formula, symmetry, case, functional, remark, result
triclinic F₁₂SrTa₂, P1̄, -, ML-r2SCAN+U+rVV10, -, effective mass of electrons 18.1 m_0
CsICl₂ (011̄2) (R3̄m)/SiO₂ (011̄1) (P3₂21), -, -, ML-r2SCAN+rVV10 with HSE06 band edges, -, valence band lineup (film measured from the substrate) 2.83 eV
In2Te2Se, Imm2, "(110) surface, from the bulk band edges", ML-HSE06, -, valence band maximum below the vacuum level 6.01 eV
interface of LaAl₀.₅Sc₀.₅O₃ with Ca₀.₅Pb₀.₅ZrO₃ (substrate: SrTiO₃(001)), -, -, an ML model of a dielectric-dependent hybrid + spin-orbit coupling, this method failed a lab check, valence band lineup (first layer measured from the second layer) -1.24 eV
NaTa0.25Sb0.75O3/YInO3 on SrHfO3(001), -, -, an ML model of a dielectric-dependent hybrid + spin-orbit coupling, this method failed a lab check, valence band lineup (first layer measured from the second layer) -0.45 eV
tetragonal B₃PtRh₃Sc, P4̄m2, -, ML-PBEsol, -, incompressibility 243 GPa
"glassy Ge-Te-Sb-Se (34 at.% Te, 11 at.% Sb and 11 at.% Se, balance Ge)", -, -, ML-r2SCAN, a learned potential made the glass, DC dielectric constant 31.4
monoclinic FeSbTe, P2₁/c, -, ML-HSE06, -, electronic contribution to the dielectric constant 20.7
orthorhombic Ba₂O₁₀Sr₂TeY₂, Cmce, -, ML-HSE06, -, electronic contribution to the dielectric constant 3.61
glassy hafnium lanthanum oxide (Hf₀.₅₄La₀.₄₆O₁.₇₇), -, -, ML-r2SCAN, a learned potential made the glass, DC dielectric constant 22.1
tetragonal Co₁₄Ir, P4₂/mnm, -, ML-r2SCAN, -, shear modulus 83 GPa
monoclinic CuLa₂, C2/m, -, ML-r2SCAN, -, ωp 2.98 eV
interface of Sr₀.₅Ca₀.₅SnO₃ with Y₀.₅Bi₀.₅ScO₃ (substrate: SrTiO₃(001)), -, -, an ML model of a dielectric-dependent hybrid + spin-orbit coupling, this method failed a lab check, valence band lineup (first layer measured from the second layer) -1.86 eV
monoclinic BeF₁₄Pb₂Zn₂, C2, -, ML-DD-r2SCANH with spin-orbit coupling, -, estimated VBM–CBM gap 6.30 eV
"glassy S-Te-Ga-Ge (28 at.% Te, 24 at.% Ga and 17 at.% Ge, balance S)", -, -, ML-r2SCAN+D3, a learned potential made the glass, energy of formation (E_form) -0.33 eV/atom
LuZrMnFeGe2N6, C2/c, -, ML-r2SCAN, -, incompressibility 168 GPa
a-HfO₂ with a Mo₃Al metal gate, -, -, ML-r2SCAN, a learned potential made the glass, work of adhesion Wad for rigid separation 2.34 J m-2
BaAg2Te2Se6, P-1, -, ML-r2SCAN+rVV10, -, estimated VBM–CBM gap 0.59 eV
monoclinic BiSe₃Y₆, P2₁/m, (102̄)-oriented surface, ML-r2SCAN, -, specific surface energy 0.77 J m-2
ThLa2MnO6, P63/mmc, -, ML-r2SCAN+U, -, E_form -3.48 eV/atom
interface of LaGaO₃ with Ba₀.₅Pb₀.₅Sn₀.₂₅Ti₀.₇₅O₃ (substrate: La₀.₅Bi₀.₅Al₀.₇₅Sc₀.₂₅O₃(001)), -, -, an ML model of a dielectric-dependent hybrid + spin-orbit coupling, this method failed a lab check, conduction band lineup (second layer measured from the first layer) -2.21 eV
Pm-3m TiIr3(100) on Fm-3m KF(100), -, -, ML-r2SCAN+rVV10 with HSE06 band edges, this method failed a lab check, electron Schottky barrier 1.88 eV
orthorhombic Sr₃Zn₂, Immm, (110)-oriented surface, ML-RPBE, -, oxygen adsorption energy calculated with the RPBE functional -2.19 eV
trigonal AuMg₆Rh₅, P3̄m1, (0001)-oriented surface, ML-r2SCAN, -, vacuum work function 4.20 eV